Estimates, from a fitted model

Recall: the ML-estimated average atomic volume of Sm6N3Br5 is 24.7 Å³.
This thesis concerns Rb2Li2CeO4, which has an ML-estimated α_L of 19.5 10⁻⁶/K.
La0.9Yb0.1O1.925 shows an ML-estimated Young's modulus of around 142 GPa.
As discussed, the ML-estimated band gap of TmLiCu3Te4 is 1.6 electronvolts.